ML-r²SCAN+rVV10 with HSE06 band edges gives Pd(111) on Li2SiO3(100) (lithium metasilicate structure) an electron injection barrier of 4.01 eV.

ML-HSE06 with spin-orbit coupling where it matters, over all directions gives CsAg3GeTe3 (space group C222_1) an effective mass of electrons of 0.38 mₑ.

ML-r²SCAN+rVV10 gives the (110) surface of Rb2AgErBr6 (space group Fm-3m) (remark: 4f levels left out) an E_vac − E_VBM of 6.61 eV.

ML-r²SCAN+rVV10 with HSE06 band edges predicts that a Sb (0001) coating on LiCl (110) has an electron injection barrier of 4.32 eV.

ML-r²SCAN+rVV10 with HSE06 band edges gives N_{S} in CdInPS (space group R3m) (remark: further charges may be stable) a (0/−1) charge transition level above the VBM of 0.06 eV.

ML-DFT-r2SCAN gives a-(TiO2)0.72(HfO2)0.28 (remark: a learned potential made the glass) a DC dielectric constant of 27.0.

ML-DFT-r2SCAN gives the (011) surface of Hf2TaO2N (space group Amm2) a specific surface energy of 2.16 J m-2.

ML-OFR2 predicts that LaLi2 (space group Imma) has an estimated band gap of 0.00 eV.

ML-DFT-r2SCAN gives the (11-22) surface of NaMg2Hf2Ta (space group P-6m2) a vacuum work function of 3.39 eV.

ML-DFT-r2SCAN gives BeUO4 (space group Cmmm) an estimated band gap of 1.81 eV.

ML-DFT-r2SCAN predicts that Sc5Co4Pt (space group P1) has a shear modulus of 56 GPa.

ML-r²SCAN with HSE06 band edges gives Ti3SiC2 on c-BN(001) (remark: this method failed a lab check) an electron injection barrier of 2.33 eV.

ML-r²SCAN with HSE06 band edges gives GaN (0001) covered by ScNiGa2 (remark: this method failed a lab check) an electron injection barrier of 0.95 eV.

an ML model of a dielectric-dependent hybrid+SOC gives the junction between β-AlxIn1−xGaO3 (x = 0.75) and β-Al1.25In0.25Ga0.5O3 grown on β-AlScO3(001) (remark: this method failed a lab check) a VBM of β-Al0.75In0.25GaO3 relative to β-Al1.25In0.25Ga0.5O3 of 0.21 eV.

ML-DFT-HSE06 gives Sr2Zn7O9 (space group P2/m) an estimated band gap of 2.87 eV.

ML-DFT-r2SCAN predicts that the (001) surface of CsZrF5 (space group P4/mmm) (from the bulk band edges) has an E_vac − E_VBM of 7.52 eV.